Estimates, from a fitted model

Columns: ML-estimated optical refractive index; ML-estimated band gap E_g [eV]; ML-estimated highest optical phonon frequency [cm⁻¹]
Zn₃SiO₄Cl₂ (Pnma), 1.7, 5.30, 1012
GeO, 2.5, 1.97, 571
LaB₄H₂S₈Cl (Cc), 2.2, 3.45, 1870
Al₆Si₂O₁₃, 1.7, 8.81, 1070
K₂CdCl₄, 1.6, 5.09, 248
Mg₀.₁₉Zn₀.₈₁S, 2.2, 3.83, 379
CuGa₂S₄, 2.5, 1.56, 378
K₃Lu₂FeC₆O₉, 1.7, 2.74, 1678